# Approximate values from a learned model for real and hypothetical materials

Crystal; Symmetry; System; Theory; Remark; Result
W3In2Nb13; #38; -; ML-r²SCAN+rVV10; -; modulus of elasticity in shear 55 GPa
glassy Mg0.56Si0.44O1.44; -; -; ML-r²SCAN+rVV10; a learned potential made the glass; ΔEf -3.00 eV/atom
ZnK4F6; #167; neutral K vacancy defect, potassium chemical potential at its upper limit; ML-r2SCAN meta-GGA; -; defect formation energy 5.67 eV
(10-2) Au8Cu2Ni5Zr5 surface; #13; -; ML-r2SCAN meta-GGA; -; surface formation energy 1.62 J/m²